# Estimates from a network trained on simulations for known or invented materials

ML-DFT-r2SCAN run on hexagonal Ca-Rh-Al compound CaRh₂Al₃ (space group #191) finished: Fermi-level density of states = 0.490 per eV per atom